Values estimated by a neural network for materials that may not exist (not simulated directly).

| formula | symmetry | case | method | remark | result |
|---|---|---|---|---|---|
| monocalcium aluminate | P2<sub>1</sub>/c | substitutional vanadium impurity at the aluminum site | ML-HSE06 | further charges may be stable | E(0/+) - E<sub>VBM</sub> 3.58 eV |
| Tl<sub>8</sub>NpS<sub>6</sub> | R-3 | thallium-site vacancy (V<sub>Tl</sub>) | ML-HSE06 | further charges may be stable | E(-/0) - E<sub>VBM</sub> 0.12 eV |